Output of a DFT surrogate for real and hypothetical materials (not simulated directly):

| Formula | Method | Remark | Conduction band offset ΔE_c (positive if lower in the first layer) [eV] |
|---|---|---|---|
| Al0.75In0.25As/Al0.625Ga0.375As0.3125Sb0.6875 heterojunction, (001) orientation, at the in-plane lattice constant of In0.375Al0.625P | ML-HSE06+SOC | this method failed a lab check | -0.07 |
| germanium/Sn0.40625Si0.59375 heterojunction, (001) orientation, at the in-plane lattice constant of Si | ML-HSE06+SOC | this method failed a lab check | -0.39 |